Estimates from a network trained on simulations for possibly hypothetical materials.

Q: What does ML-r2SCAN+rVV10 with HSE06 band edges give for Fm-3m TiN(100) on P63/mmc LiO(10-10) (remark: this method failed a lab check)?
A: The p-type Schottky barrier is 2.32 eV.

Task: estimate the ML-r2SCAN+rVV10 with HSE06 band edges result for I4/mcm Ta2Si(112) on P-3m1 SrZn2As2(0001) (remark: this method failed a lab check).
Answer: p-type Schottky barrier 0.57 eV

Task: estimate the ML-r2SCAN+rVV10 with HSE06 band edges result for I-4 Zr3Te(101) on Pnma MoO3(100) (remark: this method failed a lab check).
Answer: p-type Schottky barrier 3.05 eV

Task: estimate the ML-r2SCAN+rVV10 with HSE06 band edges result for Fm-3m Co2MnSn(110) on P6322 CaTa4O11(10-12) (remark: this method failed a lab check).
Answer: p-type Schottky barrier 3.59 eV

Q: What does ML-r2SCAN+rVV10 with HSE06 band edges give for a LaMg3(100) (Fm-3m) contact on Na3P(0001) (P63/mmc) (remark: this method failed a lab check)?
A: The p-type Schottky barrier is 1.41 eV.

Task: estimate the ML-r2SCAN+rVV10 with HSE06 band edges result for a VNi3(001) (I4/mmm) contact on AlP(110) (F-43m) (remark: this method failed a lab check).
Answer: p-type Schottky barrier 1.57 eV

Q: What does ML-r2SCAN+rVV10 with HSE06 band edges give for a Ti5Se4(100) (I4/m) contact on InNbO4(010) (P2/c) (remark: this method failed a lab check)?
A: The p-type Schottky barrier is 4.11 eV.

Q: What does ML-r2SCAN+rVV10 with HSE06 band edges give for an In(101) (I4/mmm) contact on ScAuSn(110) (F-43m) (remark: this method failed a lab check)?
A: The p-type Schottky barrier is -0.07 eV.